Approximate values from a learned model (not first-principles results)

When ordered CdTe0.25Se0.5S0.25 [I-42m] is calculated with ML-G0W0 with spin-orbit coupling, the estimated band gap is 1.63 eV.

When CdMnO3 [R-3] is calculated with ML-HSE, the estimated band gap is 3.14 eV.

When Y2MnO5 [P2/m] is calculated with ML-HSE, the estimated band gap is 3.00 eV.

When antimony(III) fluoride [Pna21] is calculated with ML-HSE, the estimated band gap is 6.09 eV.